None of the values below was calculated or measured; each is a machine-learned estimate of what the named method would yield. Some random noise has been added.

Applied to P on Ge's site next to Ti on Ge's site in diamond-cubic Ge (Fd-3m), ML-estimated HSE06 gives the association energy (neutral pair from neutral constituents, positive if bound) as about 1.3 eV.
According to ML-estimated r2SCAN, the film-substrate work of separation (including relaxation, with the impurity remaining on the surface where it is more stable) for the Ga (010)-on-bixbyite-type Y₂O₃ (110) interface carrying titanium at 0.88 monolayer coverage (remark: not checked against measurements) equals 2.1 J m-2.
Our ML-estimated HSE06 estimate of the full dissociation energy (cost of separating the cluster into a vacancy and individual dopants, all neutral) for a vacant site bordered by two As and one Te in substitutional positions in diamond-cubic germanium is about 5.35 eV.
ML-estimated HSE06 binding energy (positive if they attract) (between neutral defects) for a defect pair of a missing O atom and Sn-site Ru (VO–RuSn) in α-SnO (P4/nmm): 1.3 eV.
The pairing energy for neutral pair from neutral constituents (energy released on pairing) that ML-estimated HSE06 assigns to Ta<sub>i</sub>–Fe<sub>Si</sub> in diamond cubic Si is 2.2 eV.
Next is rutile-type MgF₂ (101) covered first with 12.8 atoms of chlorine per square nanometre and then with Rh (111) (remark: not checked against measurements), where ML-estimated r2SCAN puts the work of separation (relaxed separated slabs minus the joined interface, per unit area, with the impurity on its preferred side) at 0.3 J m-2.
The interfacial work of separation (both surfaces relaxed, impurity retained by the one that binds it more strongly) for the Cd (0001)/B-terminated aluminium diboride-type ScB₂ (11-21) stack with a sheet density of 7.2e14 hydrogen atoms per cm² between the layers (remark: not checked against measurements), according to ML-estimated r2SCAN, is 0.51 J m-2.
Question: For the Br–Sr complex (BrC–SrSi) in 4H-SiC (P6₃mc, No. 186), what is the binding energy Eb (neutral pair from neutral constituents, energy released on pairing) in ML-estimated HSE06? Answer: 3.7 eV.
